Surrogate-model predictions

Task: estimate the estimated r²SCAN+rVV10 result for the C15 LuIr2(110)/cubic YbHg(110) interface.
Answer: work of separation per unit area 3.12 J/m²

Q: What does estimated r²SCAN+rVV10 give for F-43m AlAs(100) on I41/a BaWO4(001)?
A: The work of separation per unit area is 1.24 J/m².

Q: What does estimated r²SCAN+rVV10 give for the spinel ZnCr2O4(100)/loellingite FeAs2(101) interface?
A: The work of separation per unit area is 1.66 J/m².

Q: What does estimated r²SCAN+rVV10 give for the cubic TmMg(100)/cubic KBr(100) interface (remark: this method failed a lab check: work of separation)?
A: The work of separation per unit area is 0.37 J/m².

Task: estimate the estimated r²SCAN+rVV10 result for the cubic LaTe(100)/rhombohedral NaTmS2(10-14) interface (remark: this method failed a lab check: work of separation).
Answer: work of separation per unit area 0.94 J/m²

Q: What does estimated r²SCAN+rVV10 give for I4/mmm Gd2BiO2(101) on P-3m1 CaI2(0001) (remark: this method failed a lab check: work of separation)?
A: The work of separation per unit area is 0.22 J/m².

Task: estimate the estimated r²SCAN+rVV10 result for the hexagonal Re(10-11)/fcc Ag(110) interface.
Answer: work of separation per unit area 3.04 J/m²

Q: What does estimated r²SCAN+rVV10 give for the SiO2(100) (P4_32_12)/orthorhombic TlAgTe(001) interface?
A: The work of separation per unit area is 1.93 J/m².

Q: What does estimated r²SCAN+rVV10 give for the hexagonal TaB2(10-11)/hexagonal TiB2(10-11) interface?
A: The work of separation per unit area is 5.51 J/m².

Task: estimate the estimated r²SCAN+rVV10 result for a Cd(0001) coating on LiYF4(101) (remark: this method failed a lab check: a work of adhesion's change between two substrates).
Answer: interface separation energy 0.29 J/m²

Q: What does estimated r²SCAN+rVV10 give for the cubic FeNi3(111)/hexagonal Na3P(10-10) interface (remark: this method failed a lab check: work of separation)?
A: The work of separation per unit area is 1.39 J/m².

Task: estimate the estimated r²SCAN+rVV10 result for the rhombohedral Ni3S2(01-12)/hexagonal ZnO(11-20) interface (remark: this method failed a lab check: work of separation).
Answer: work of separation per unit area 1.47 J/m²

Q: What does estimated r²SCAN+rVV10 give for the cubic CaO(100)/tetragonal HgCdTe2(001) [zincblende (100)] interface?
A: The work of separation per unit area is 0.44 J/m².

Task: estimate the estimated r²SCAN+rVV10 result for the rhombohedral TlBiTe2(0001)/cubic AlP(111)A interface.
Answer: work of separation per unit area 0.34 J/m²

Task: estimate the estimated r²SCAN+rVV10 result for the orthorhombic ThS2(001)/orthorhombic ThSe2(001) interface.
Answer: work of separation per unit area 1.87 J/m²

Task: estimate the estimated r²SCAN+rVV10 result for the cubic V3Si(110)/tetragonal InGaSb2(001) [zincblende (100)] interface (remark: this method failed a lab check: work of separation).
Answer: work of separation per unit area 2.95 J/m²